# ML estimates for real and hypothetical materials

At the ML-r2SCAN+rVV10 level, a Ta₂Se contact to single-layer MoSe₂ shows an unrelaxed work of separation W_sep of 0.3 J m-2.

According to ML-r²SCAN, a monoclinic Y₂ZnPdO₆(101) slab (No. 14) has a surface energy per unit area of 1.7 J m-2.

At the ML-r2SCAN+rVV10 level, RbTl2BSe3 (P21/m) shows a formation enthalpy of -0.6 eV atom⁻¹.

At the ML-r2SCAN+rVV10 level, a CdS(11-20) [P6₃mc]/InS(010) [Pnnm] junction (remark: this method failed a lab check) shows a work of separation of 0.7 J m-2.

According to ML-r²SCAN, cubic BaPtSi (No. 198) has a bulk modulus of 81 GPa.

At the ML-r2SCAN+rVV10 level, monolayer BiOBr on Ti(10-10) shows an unrelaxed work of separation W_sep of 1.8 J m-2.

According to ML-HSE06, orthorhombic Si₃Ni₄Hg₂Pb₃N₁₂ (No. 40) has an estimated bandgap of 1.1 eV.

At the ML-r2SCAN+rVV10 level, orthorhombic K₂CaCl₄ (No. 55) (temperature: 300) shows a κL (avg., isotopically pure, 300 K, r2SCAN-BTE) of 1.2 W/(m·K).

At the ML-r2SCAN, from the Fermi surface level, orthorhombic HfEr₂Sb (No. 63) shows an average plasma frequency of 2.4 eV.

According to ML-r²SCAN, triclinic C₅H₆N₄ (No. 2) has an estimated bandgap of 3.3 eV.

According to ML-r2SCAN and HSE06, monoclinic Gd₂Ti₄S₁₁ (No. 15) has an ε∞ of 9.

At the ML-r2SCAN with hybrid band edges level, amorphous B0.9Nb0.1O1.6 on InAs (remark: a learned potential made the glass; this method failed a lab check) shows a conduction band offset (B₀.₉Nb₀.₁O₁.₆ minus InAs) of 3.8 eV.

At the ML-r²SCAN level, monoclinic TlAg₂AlF₆ (No. 12) shows an ε(0) of 13.

According to ML-HSE06, non-crystalline Ge₁₅Ga₁₂S₇₃ (remark: a learned potential made the glass) has an estimated gap without tail states of 2.7 eV.

According to ML-r²SCAN, HfO₂ with a largely disordered LaPt overlayer, interfacial oxygen 4.5 nm⁻² (remark: a learned potential made the glass) has an unrelaxed work of separation of 3.5 J m-2.

At the ML-r2SCAN+rVV10 level, FrCs7Li8S8 (P4/nmm) shows an electron effective mass of 0.5 m_0.

According to ML-r²SCAN, Pd and Mg on each other's sites in Mg2Ni5PdSi2 (P4/mbm) (charge: 0) has an antisite pair formation energy (nearby sites) of 1.1 eV.

According to ML-r2SCAN+rVV10, non-crystalline 48.9SnO₂–44.7SiO₂–6.4Ga₂O₃ (mol%) (remark: a learned potential made the glass) has a Young modulus of 86 GPa.

At the ML-r²SCAN level, triclinic Ag₂LiGaF₆ (No. 1) shows a formation enthalpy of -2.3 eV atom⁻¹.

At the ML-r²SCAN level, Y3Zn2Ni6Sb4Au (Pmn21) shows a shear modulus of 47 GPa.

According to ML-r2SCAN+rVV10, the neutral Se vacancy in monoclinic Hf₂ZrSe₄ (No. 12) (Se-rich limit) has a formation energy of 4.3 eV.

At the ML-r2SCAN+U level, AuZnSnVO6 (P21/c) shows a formation enthalpy of -1.7 eV atom⁻¹.

At the ML-r²SCAN level, Sr3AlZn6Cu2Ge3 (I4mm) shows a shear modulus of 40 GPa.

According to ML-HSE06, monoclinic Ca₂Y₃Te₆ (No. 12) has an estimated bandgap of 0.0 eV.

At the ML-HSE06, on the structure from r2SCAN+U level, monoclinic K₄Mg₃Sb₂O₁₀ (No. 8) shows an ε∞ of 3.0.

At the ML-r²SCAN level, cubic Ta₁₀As₆B (No. 225) shows a shear modulus of 101 GPa.

At the ML-r²SCAN level, crystalline Ir3NiN4 on amorphous Al2O3 (remark: a learned potential made the glass; this method failed a lab check) shows a WF_eff of 4.9 eV.

At the ML-HSE06 level, Sn incorporated on the Ge sublattice in monoclinic Sr₂Ge₃O₈ (No. 12) (remark: further charges may be stable) shows a transition level ε(-/0) measured from the VBM of 4.7 eV.

At the ML-r2SCAN+rVV10 with HSE06 band edges level, F on Se's site in ScInSe2 (R3m) (in the growth that favours it most) (remark: further charges may be stable) shows a midgap formation energy of 1.2 eV.

According to ML-r2SCAN+rVV10, a Fe(110) [Im-3m]/Te(10-10) [P3₁21] junction, fit 2 (remark: this method failed a lab check) has a work of separation of 2.3 J m-2.

At the ML-HSE06 level, hexagonal Sn₁₂B₄Ir₂O₂₇ (No. 194) shows an ε∞ of 4.2.

At the ML-r²SCAN level, orthorhombic Rb₂Mo₂S₇ (No. 64) shows an electron effective mass of 2.4 m_0.